Formula & Space group & Case & Functional & Remark & Result \\
\hline
W3ReSi8 & I4/m & - & ML-DFT (r2SCAN) & - & bulk modulus 237 GPa \\
Sc2Ti2N3 & C2/m, #12 & (10-1)-oriented surface & ML-DFT-PBEsol & - & workfunction 3.09 eV \\
SrMg2TeO6 & C2/m, #12 & - & ML-DFT (r2SCAN) & - & bulk modulus 101 GPa \\
Bi(01-12) contact to 1L ZrS2 & - & - & ML-r²SCAN+rVV10 with HSE06 band edges & this method failed a lab check & n-type barrier height 0.29 eV \\
Si1−xGex (x = 0.96875)/GaAs (substrate: GaP(110)) & - & - & ML-HSE06 + spin-orbit coupling & this method failed a lab check & VBO (Si0.03125Ge0.96875 − GaAs) 0.59 eV \\
CdTe & P6_422, #181 & F_Te & ML-DD-RSH-CAM & further charges may be stable & donor level (+/0) above E_v 1.08 eV \\
MnFeTi(PO4)3 & R3c, #161 & - & ML-hybrid DFT (HSE06) & - & high-frequency dielectric constant ε_∞ 3.31 \\
amorphous (ZrO2)0.953(Al2O3)0.047 & - & - & ML-r²SCAN+rVV10 & a learned potential made the glass & ΔE_form -3.63 eV/atom \\